Rough figures, taken from calculations and perturbed at random.

With approximate r2SCAN, the band offset shift (In₀.₅Al₀.₅P − In₀.₅Ga₀.₅P) for N incorporated on the P sublattice at the In₀.₅Al₀.₅P-on-In₀.₅Ga₀.₅P(001) interface (1.55×10¹⁴ per cm²) is 0.0 eV.
Approximate r2SCAN puts the band offset shift (Si₀.₅Ge₀.₅ − Si) for the Si₀.₅Ge₀.₅/Si(110) heterojunction with C on an interfacial Ge or Si site (0.6×10¹⁴ per cm²) (remark: the alloy is an ordered stand-in) at 0.01 eV.
For the band offset shift (InAs − GaSb) of B incorporated on the Ga sublattice at the InAs-on-GaSb(001) interface (1.33×10¹⁴ per cm²), approximate HSE06 yields 0.0 eV.
Evaluating the band offset shift (Al₀.₂₅Ga₀.₇₅N − GaN) for Fe in place of Al or Ga at the interface of Al0.25Ga0.75N on GaN(0001) (2.85×10¹⁴ per cm²) with approximate r2SCAN gives about 0.04 eV.
The approximate r2SCAN result for the band offset shift (Al₀.₅Ga₀.₅As − GaAs) of substitutional Sc on the Al or Ga site at the Al₀.₅Ga₀.₅As/GaAs(001) heterointerface (1.56×10¹⁴ per cm²) is 0.01 eV.
The short answer is that the approximate HSE06 band offset shift (In₀.₅Ga₀.₅As − InP) for substitutional N on the As or P site at the In₀.₅Ga₀.₅As/InP(001) heterointerface (1.43×10¹⁴ per cm²) is 0.00 eV.
Entry for Al in place of Ga at the interface of InAs on GaSb(001) (0.66×10¹⁴ per cm²): approximate r2SCAN band offset shift (InAs − GaSb) = about -0.02 eV.
According to approximate r2SCAN, the band offset shift (Si₀.₅Ge₀.₅ − Ge) for C_Ge or C_Si at the Si₀.₅Ge₀.₅/Ge(001) heterointerface (1.55×10¹⁴ per cm²) (remark: the alloy is an ordered stand-in) equals 0.02 eV.
Property: band offset shift (GaAs − Ge); system: Si in place of Ge at the interface of GaAs on Ge(001) (0.78×10¹⁴ per cm²); approximate r2SCAN value: -0.05 eV.
